Estimated by a model fitted to DFT

{"formula": "P63/mmc Ru(0001) on R-3m KHoS2(10-14)", "xc": "ML-r2SCAN+rVV10", "remark": "this method failed a lab check: work of separation", "work of separation [J/m²]": 1.69}
{"formula": "Fd-3m SrPd2(100) on a F-43m InAs(100) substrate", "xc": "ML-r2SCAN+rVV10", "remark": "this method failed a lab check: work of separation", "work of separation [J/m²]": 2.08}
{"formula": "R-3m CuInO2(01-12) on an I4_1/amd ScVO4(100) substrate", "xc": "ML-r2SCAN+rVV10", "work of separation [J/m²]": 1.05}
{"formula": "Fd-3m SrPd2(111) on P63/mmc WSe2(0001)", "xc": "ML-r2SCAN+rVV10", "remark": "this method failed a lab check: work of separation", "work of separation [J/m²]": 0.99}
{"formula": "P6_3/mmc Zr(10-11) on a Fm-3m CsF(110) substrate", "xc": "ML-r2SCAN+rVV10", "remark": "this method failed a lab check: work of separation", "work of separation [J/m²]": 1.24}
{"formula": "F-43m BeSe(100) on a P6_3mc AlN(11-20) substrate", "xc": "ML-r2SCAN+rVV10", "work of separation [J/m²]": 2.09}
{"formula": "Al(001) in contact with C-terminated Ti3AlC(001)", "xc": "ML-r2SCAN+rVV10", "remark": "this method has passed no lab check, and failed one on pairs that react", "work of separation [J/m²]": 2.5}
{"formula": "Pm-3m NdCd(100) on P63/mcm Zr5Ge3(10-10)", "xc": "ML-r2SCAN+rVV10", "work of separation [J/m²]": 2.79}
{"formula": "Pbca ZnAs(010) on a F-43m ErNiSb(110) substrate", "xc": "ML-r2SCAN+rVV10", "work of separation [J/m²]": 1.52}
{"formula": "Fm-3m Rh(110) on a P6_3mc KSnAs(10-10) substrate", "xc": "ML-r2SCAN+rVV10", "remark": "this method failed a lab check: work of separation", "work of separation [J/m²]": 2.38}
{"formula": "Pmmn RuB2(001) on Fm-3m Ag(100)", "xc": "ML-r2SCAN+rVV10", "work of separation [J/m²]": 2.63}
{"formula": "R-3m RbLuSe2(11-20) on a Fm-3m ThO2(111) substrate", "xc": "ML-r2SCAN+rVV10", "work of separation [J/m²]": 0.72}
{"formula": "Im-3m Ta(100) on a Pnma ThSe2(100) substrate", "xc": "ML-r2SCAN+rVV10", "remark": "this method failed a lab check: work of separation", "work of separation [J/m²]": 1.98}
{"formula": "Fm-3m Al(110) on Fm-3m Co2MnGa(110)", "xc": "ML-r2SCAN+rVV10", "work of separation [J/m²]": 3.54}
{"formula": "P6/mmm VB2(10-11) on Fm-3m CeO2(110)", "xc": "ML-r2SCAN+rVV10", "remark": "this method failed a lab check: work of separation", "work of separation [J/m²]": 1.38}
{"formula": "Pm-3m TiIr3(111) on a P4_2/mnm TiO2(101) substrate", "xc": "ML-r2SCAN+rVV10", "remark": "this method failed a lab check: work of separation", "work of separation [J/m²]": 2.22}